Predictions of a model fitted to DFT for materials that may not exist (not calculations):

Calculations on AlBaTh (R-3m) with ML-DFT-HSE06 yield an estimated band-gap energy of 0.0 eV.
With ML-DFT-HSE06, we obtain for CsNiInF6 (P1) an estimated band-gap energy of 5.2 eV.
Calculations on Br4LiMnTl (I-4) with ML-DFT-HSE06 yield an estimated band-gap energy of 4.5 eV.
With ML-DFT-HSE06, we obtain for CsCuGaGe2P4Sb2 (Pc) an estimated band-gap energy of 0.9 eV.
With ML-DFT-HSE06, we obtain for Al2O5Ti (Amm2) an estimated band-gap energy of 4.6 eV.
With ML-DFT-HSE06, we obtain for BiCdS2Tb2Te4 (P-1) (remark: 4f levels left out) an estimated band-gap energy of 0.2 eV.
Calculations on Er2O15Si3Sm4 (P2_1/c) with ML-DFT-HSE06 (remark: 4f levels left out) yield an estimated band-gap energy of 6.4 eV.
With ML-G0W0 with spin-orbit coupling, we obtain for AsGa6P5 (C222) an estimated band-gap energy of 2.1 eV.
Calculations on Sn2H3TiPO3Cl2 (P-1) with ML-DFT-HSE06 yield an estimated band-gap energy of 2.8 eV.
Calculations on O7Sb2Sr2 (P-1) with ML-QSGW yield an estimated band-gap energy of 5.9 eV.
Calculations on Ba7Co2O9 (Fm-3m) with ML-DFT-HSE06 yield an estimated band-gap energy of 3.0 eV.
With ML-GW (G₀W₀@r2SCAN), we obtain for HfO4Ti (C2/m) an estimated band-gap energy of 5.1 eV.